Neural-network predictions:

Crystal, Symmetry, Theory, m*_DOS (electrons) [m_e]
Li5FeSi2O8, "C2, No. 5", ML-r²SCAN+U, 26.1
SrBeBiH, P63mc, ML-r2SCAN, 1.46
C26H30Cu2Y4O10, "P-1, No. 2", ML-r²SCAN+rVV10, 6.3
BaGa2Te2S2, Cccm, ML-r²SCAN+rVV10, 0.40
LiIn3As2Se2, "P-4m2, No. 115", ML-r2SCAN, 0.084
La2LiAlSe5, Cmc21, ML-r²SCAN+rVV10, 0.73
Sr2WO5, C2/c, ML-r2SCAN, 2.42
FeMoF6, "P2/c, No. 13", ML-r²SCAN+U, 10.8
Bi25AsO40, C2, ML-r2SCAN, 1.50
As9InSi3S21, R3, ML-r2SCAN, 2.38
AgErGeO4, "Pnma, No. 62", ML-r2SCAN, 0.41
Rb3La2DySe6, C2/m, ML-r²SCAN+rVV10, 1.33
K3Ag3P2, R-3m, ML-r²SCAN+rVV10, 0.50
Na2FrFeF6, Fm-3m, ML-r²SCAN+U, 35
Cs5U2O4F9, "C2/c, No. 15", ML-r2SCAN, 37
Rb2Ca2US6, "P-1, No. 2", ML-r²SCAN+rVV10, 24.6
Sr2LaTaN4, "Pmn21, No. 31", ML-r2SCAN, 0.99
RbCuPaSe3, "Cmcm, No. 63", ML-r²SCAN+rVV10, 9.2
Sr(PF6)F, "P-1, No. 2", ML-r2SCAN, 0.63
BaCu2SnSeS3, P1, ML-r²SCAN+rVV10, 0.29
Li2FeMo4O12, "Ibam, No. 72", ML-r²SCAN+U, 3.8
Sr3Ca3Mn2NbBiO12, "C2, No. 5", ML-r²SCAN+U, 1.66
SrNiCo2F8, P2/m, ML-r²SCAN+U, 22.6
SrMg2P2, "P21/c, No. 14", ML-r²SCAN+rVV10, 1.24
Cs3Rb2UBr9, "P-3m1, No. 164", ML-r²SCAN+U, 10.6
Cs2KIrF6, Fm-3m, ML-r2SCAN, 7.3
Ca2Sb2O5, "P21/c, No. 14", ML-r2SCAN, 1.21
Cs4Y3LuS8, "R-3m, No. 166", ML-r²SCAN+rVV10, 0.88
RbRh5O8, "C2/m, No. 12", ML-r2SCAN, 7.2
Ca2ScSbO6, "Fm-3m, No. 225", ML-r2SCAN, 0.85
C12H16I2Sb2, "P21/c, No. 14", ML-r²SCAN+rVV10, 3.3
Na3TlF6, R-3, ML-r2SCAN, 0.78